Rough figures, taken from calculations and perturbed at random

approximate HSE06 predicts that Ta at a Hf site beside Mg on the Hf site in ferroelectric orthorhombic HfO2 has a fixed-charge binding energy (q = -2) of 0.19 eV.
approximate HSE06 gives substitutional Al on the Si site and interstitial C on neighbouring sites in silicon (remark: Al_Si–C_i can rearrange into a lower defect) a charge-conserving binding energy for Al_Si(-1) + C_i(0) → Al_Si–C_i(-1) of 0.4 eV.
approximate HSE06 predicts that a nearest-neighbor pair of a hydrogen atom at an interstitial site and a hydrogen interstitial in zinc-blende SiC has a binding energy of the neutral pair of 2.08 eV.
approximate HSE06 predicts that the C_Si-Hf_Si complex in α-quartz SiO2 (remark: C_Si–Hf_Si can rearrange into a lower defect) has a binding energy (attraction positive) for C_Si(0) + Hf_Si(0) → C_Si–Hf_Si(0) of 0.59 eV.
approximate HSE06 predicts that a complex of a C_O substitution and scandium replacing a hafnium atom in Hf0.5Zr0.5O2 in hafnia's polar orthorhombic form, with Hf and Zr in alternate (001) planes has a binding energy associated with C_O(-2) + Sc_Hf(-1) → C_O–Sc_Hf(-3) of -0.59 eV.